Estimated by a model fitted to DFT

A germanium atom occupying an aluminum site paired with an oxygen interstitial in θ-Al2O3 (C2/m) was studied in estimated HSE06 (remark: shallow levels aren't counted), where its transition level above valence band (-1/-3) equals 6.05 eV.

Si on Ge's site next to interstitial Ge in germanium was studied in surrogate HSE06 (remark: shallow levels aren't counted), where its (+2/0) level measured from the valence band maximum equals 0.36 eV.

A nearest-neighbor pair of substitutional Sn on the W sublattice and substitutional Cu on the W sublattice in 2H-WSe2 (P63/mmc) was studied in ML-HSE06 (remark: shallow levels aren't counted), where its ε(-1/-2) referenced to the valence band edge equals 0.82 eV.

Within surrogate HSE06, a nearest-neighbor pair of a Na_i interstitial and a vacant Si site in Si-I (remark: shallow levels aren't counted) is found to have a +1/0 thermodynamic level (from VBM) of 0.23 eV.